Estimates, from a fitted model

Table. ML-estimated volume per atom [Å³/atom].
Ba2LaNaTi4O12 = 12.4
LiNd2Te6Rh = 27
Rb3Tb10C4Cl20.37Br0.63 = 26
K2AlSb2 = 35
H5InO8Se2 = 11.4
SnS3O8 = 15.1
Sm2FeSe4 = 24
ZnH6I2N2Cl4 (Cmcm) = 19.0
NbBr7 = 32
Cs4AgAsS6O2F6 = 24
LuH6Cl3O3 = 13.6
K2Mo2SO10 = 15.5
NaMo3Sb3O16 = 13.8
MoO2F2 = 14.1
Na8C11IN3O = 17.0
As4S2.85Te0.15 = 26
Cs3Bi0.9As0.1 = 50
Gd3Cl3O = 23
NaFeSe2 = 24
Si3Ag3Sn2N6 = 13.8
NbSe4OCl4 = 26
Tb2FeO10 = 15.3
CaH7Pt3NO6 = 9.9
MnIrO4 = 10.0
BaH6O7Se = 11.4
Rb6Sb2W2F19 = 18.0
O6Rh2W = 10.7
Cs2AgBr3 = 39
Cu2BiSePtO10 = 12.7
Rb2NiSb2 = 34
Ba3NiS5 = 26
Zr0.85Hf0.15SiO4 = 10.9